Machine-learning estimates, not calculations

NiAs-type RhTe(10-10) on hexagonal NbAu<sub>2</sub>(10-11) | surrogate r2SCAN+rVV10 | work of separation: 1.7 J m-2
fluorite-type PtIn<sub>2</sub>(110) on monoclinic NbTe<sub>2</sub>(20-1) | surrogate r2SCAN+rVV10 | work of separation: 0.83 J m-2
ε-Ni<sub>3</sub>N(0001) on cubic Co<sub>2</sub>MnSi(110) | surrogate r2SCAN+rVV10 | work of separation: 4.31 J m-2
rock salt-type LiCl(110) with a Ce(001) overlayer | surrogate r2SCAN+rVV10 (remark: this method failed a lab check: a work of adhesion's change between two substrates) | work of separation: 0.6 J m-2
trigonal CaMg<sub>2</sub>Bi<sub>2</sub>(10-11) on orthorhombic BaSiN<sub>2</sub>(010) | surrogate r2SCAN+rVV10 | work of separation: 0.57 J m-2
hexagonal Sr(10-11) on A-Nd<sub>2</sub>O<sub>3</sub>(0001) | surrogate r2SCAN+rVV10 (remark: this method failed a lab check: work of separation) | work of separation: 0.78 J m-2
cubic HfC(100) on cubic TbNiSb(100) | surrogate r2SCAN+rVV10 (remark: this method failed a lab check: work of separation) | work of separation: 2.03 J m-2
cubic LiBr(100) on β-BaCu<sub>4</sub>S<sub>3</sub>(010) | surrogate r2SCAN+rVV10 | work of separation: 0.38 J m-2
hexagonal SrCuAs(10-10) on chalcopyrite MgGeAs<sub>2</sub>(001) | surrogate r2SCAN+rVV10 | work of separation: 1.35 J m-2
cubic AcH<sub>2</sub>(111) on hexagonal Tb(10-10) | surrogate r2SCAN+rVV10 | work of separation: 1.43 J m-2
tetragonal NbP(103) on hexagonal GaN(10-10) | surrogate r2SCAN+rVV10 (remark: this method failed a lab check: work of separation) | work of separation: 1.84 J m-2
hexagonal Pt<sub>2</sub>Ge(11-21) on orthorhombic Ge<sub>2</sub>ON<sub>2</sub>(100) | surrogate r2SCAN+rVV10 (remark: this method failed a lab check: work of separation) | work of separation: 2.24 J m-2
tetragonal NbPd<sub>3</sub>(101) on hexagonal BaAgP(0001) | surrogate r2SCAN+rVV10 (remark: this method failed a lab check: work of separation) | work of separation: 1.22 J m-2
tetragonal PtS(101) on cubic BaZrO<sub>3</sub>(110) | surrogate r2SCAN+rVV10 | work of separation: 0.97 J m-2
cubic SrMg(110) on bct In(101) | surrogate r2SCAN+rVV10 | work of separation: 1.42 J m-2
P4/mmm TiAl(101) on Fd-3m LaRh2(110) | surrogate r2SCAN+rVV10 | work of separation: 3.62 J m-2
β-Ta<sub>2</sub>N(11-2-1) on high-temperature BaSiO<sub>3</sub>(001) | surrogate r2SCAN+rVV10 (remark: this method failed a lab check: work of separation) | work of separation: 1.41 J m-2
cubic ScSe(100) on cubic AlAs(100) | surrogate r2SCAN+rVV10 (remark: this method failed a lab check: work of separation) | work of separation: 1.35 J m-2
tetragonal Ti<sub>5</sub>Si<sub>4</sub>(101) on tetragonal BaS<sub>3</sub>(001) | surrogate r2SCAN+rVV10 (remark: this method failed a lab check: work of separation) | work of separation: 2.98 J m-2
tetragonal Mn<sub>2</sub>Au(103) on NaCl-type KH(100) | surrogate r2SCAN+rVV10 (remark: this method failed a lab check: work of separation) | work of separation: 0.73 J m-2
fcc Cu(111) on hexagonal Co(10-10) | surrogate r2SCAN+rVV10 | work of separation: 3.65 J m-2
cubic perovskite RbGeI<sub>3</sub>(110) on monoclinic TiS<sub>3</sub>(10-1) | surrogate r2SCAN+rVV10 | work of separation: 0.2 J m-2
tetragonal YB<sub>4</sub>(110) on hexagonal NiSb(0001) | surrogate r2SCAN+rVV10 | work of separation: 3.47 J m-2
α-GaF<sub>3</sub>(11-20) on trigonal SrMg<sub>2</sub>As<sub>2</sub>(10-11) | surrogate r2SCAN+rVV10 | work of separation: 0.96 J m-2